Machine-learning estimates, not calculations

zinc-blende BAs, nearest-neighbour pair of the V_As defect and Zn occupying one B site by estimated HSE06 => binding energy (positive if they attract) (Fermi level at the valence band's top) 1.96 eV
HfZrO4 [Pc], Cd_Zr-Si_Zr pair, an ordered alloy by surrogate HSE06 => pair binding energy at total charge +2 0.63 eV